Machine-learning estimates, not calculations

{"formula": "ScAlO3(001) (Pnma)/ZrO2(110) (Pca21) junction", "xc": "surrogate r²SCAN+rVV10", "work of separation (WoS) [J m⁻²]": 2.51}
{"formula": "Be(10-11) (P63/mmc)/Zr5Al3C(10-10) (P63/mcm) junction", "xc": "surrogate r²SCAN+rVV10", "work of separation (WoS) [J m⁻²]": 3.07}
{"formula": "TaNi2(112) (I4/mmm)/FeRh(100) (Pm-3m) junction", "xc": "surrogate r²SCAN+rVV10", "work of separation (WoS) [J m⁻²]": 4.13}
{"formula": "Mo(111) (Im-3m)/BeO(10-10) (P63mc) junction", "xc": "surrogate r²SCAN+rVV10", "remark": "this method failed a lab check: work of separation", "work of separation (WoS) [J m⁻²]": 1.17}
{"formula": "InP(110) (F-43m)/Ge(110) (Fd-3m) junction", "xc": "surrogate r²SCAN+rVV10", "work of separation (WoS) [J m⁻²]": 2.11}
{"formula": "Pm-3n W(110) on Pbcn W2C(010)", "xc": "surrogate r²SCAN+rVV10", "work of separation (WoS) [J m⁻²]": 5.82}
{"formula": "TaB2(10-11) (P6/mmm)/PaAs2(001) (P4/nmm) junction", "xc": "surrogate r²SCAN+rVV10", "work of separation (WoS) [J m⁻²]": 1.61}
{"formula": "Fddd TiSi2(111) on I-42d CuBS2(110)", "xc": "surrogate r²SCAN+rVV10", "remark": "this method failed a lab check: work of separation", "work of separation (WoS) [J m⁻²]": 0.91}
{"formula": "Pm-3m K3AuO(110) on P3121 AlAsO4(01-12)", "xc": "surrogate r²SCAN+rVV10", "work of separation (WoS) [J m⁻²]": 1.63}
{"formula": "P6/mmm ScB2(0001) on P63/mmc Nb2AlC(0001)", "xc": "surrogate r²SCAN+rVV10", "work of separation (WoS) [J m⁻²]": 8.75}
{"formula": "PtSn2(110) (Fm-3m)/ZnSiAs2(110) (I-42d) junction", "xc": "surrogate r²SCAN+rVV10", "remark": "this method failed a lab check: work of separation", "work of separation (WoS) [J m⁻²]": 0.93}
{"formula": "AgLaOS(102) (P4/nmm)/Sr3Ti2O7(001) (I4/mmm) junction", "xc": "surrogate r²SCAN+rVV10", "work of separation (WoS) [J m⁻²]": 1.01}
{"formula": "InGaO3(0001) (P63/mmc)/Ag2SeO4(001) (Fddd) junction", "xc": "surrogate r²SCAN+rVV10", "work of separation (WoS) [J m⁻²]": 1.05}
{"formula": "Pd(111) bonded to Sr2TiO4(001)", "xc": "surrogate r²SCAN+rVV10", "remark": "this method failed a lab check: a work of adhesion's change between two substrates", "interfacial cleavage energy [J m⁻²]": 1.12}
{"formula": "W5Si3(100) (I4/mcm)/TaP(001) (I41md) junction", "xc": "surrogate r²SCAN+rVV10", "work of separation (WoS) [J m⁻²]": 4.64}
{"formula": "P4/nmm CaHCl(001) on P-43m Cu3NbSe4(110)", "xc": "surrogate r²SCAN+rVV10", "work of separation (WoS) [J m⁻²]": 0.34}
{"formula": "Fd-3m LiGa(110) on Fm-3m LiI(100)", "xc": "surrogate r²SCAN+rVV10", "remark": "this method failed a lab check: work of separation", "work of separation (WoS) [J m⁻²]": 0.36}
{"formula": "Ru(0001) bonded to W2C(111)", "xc": "surrogate r²SCAN+rVV10", "remark": "this method has passed no lab check, and failed one on pairs that react", "interfacial cleavage energy [J m⁻²]": 4.53}
{"formula": "Zr(0001) (P63/mmc)/ZnF2(101) (P42/mnm) junction", "xc": "surrogate r²SCAN+rVV10", "remark": "this method failed a lab check: work of separation", "work of separation (WoS) [J m⁻²]": 2.88}
{"formula": "Pt(110) (Fm-3m)/Co(100) (Fm-3m) junction", "xc": "surrogate r²SCAN+rVV10", "work of separation (WoS) [J m⁻²]": 4.43}
{"formula": "I4/mmm NbPd3(001) on P6/mmm ScB2(11-20)", "xc": "surrogate r²SCAN+rVV10", "work of separation (WoS) [J m⁻²]": 4.53}
{"formula": "Pm-3m CoGa(110) on P63/mcm Hf5Ge3(10-11)", "xc": "surrogate r²SCAN+rVV10", "work of separation (WoS) [J m⁻²]": 3.13}
{"formula": "ZrTe(10-10) (P-6m2)/Cu2CdSnTe4(101) (I-42m) junction", "xc": "surrogate r²SCAN+rVV10", "remark": "this method failed a lab check: work of separation", "work of separation (WoS) [J m⁻²]": 0.33}
{"formula": "TeO3(01-12) (R-3c)/ScAlN2(010) (Pmc21) [wurtzite (10-10)] junction", "xc": "surrogate r²SCAN+rVV10", "work of separation (WoS) [J m⁻²]": 3.33}
{"formula": "SrHg(110) (Pm-3m)/Ti2GaC(0001) (P63/mmc) junction", "xc": "surrogate r²SCAN+rVV10", "work of separation (WoS) [J m⁻²]": 2.3}
{"formula": "Ir(001) bonded to Nb2C(01−12)", "xc": "surrogate r²SCAN+rVV10", "remark": "this method has passed no lab check, and failed one on pairs that react", "interfacial cleavage energy [J m⁻²]": 4.98}
{"formula": "IrO2(110) (P42/mnm)/HgCdTe2(100) (P-4m2) [zincblende (110)] junction", "xc": "surrogate r²SCAN+rVV10", "remark": "this method failed a lab check: work of separation", "work of separation (WoS) [J m⁻²]": 1.44}
{"formula": "LaAlO3(11-20) (R-3c)/ScTaO4(110) (P2/c) junction", "xc": "surrogate r²SCAN+rVV10", "work of separation (WoS) [J m⁻²]": 2.08}
{"formula": "P-31m Ta2N(10-10) on Im-3m Cs(110)", "xc": "surrogate r²SCAN+rVV10", "work of separation (WoS) [J m⁻²]": 0.88}
{"formula": "Ba5Nb4O15(0001) (P-3m1)/Ba3Nb2O8(0001) (R-3m) junction", "xc": "surrogate r²SCAN+rVV10", "work of separation (WoS) [J m⁻²]": 1.52}
{"formula": "NiSb(10-11) (P63/mmc)/Zr5Al3C(10-10) (P63/mcm) junction", "xc": "surrogate r²SCAN+rVV10", "work of separation (WoS) [J m⁻²]": 2.98}
{"formula": "MgAu(110) (Pm-3m)/Bi(01-12) (R-3m) junction", "xc": "surrogate r²SCAN+rVV10", "work of separation (WoS) [J m⁻²]": 1.12}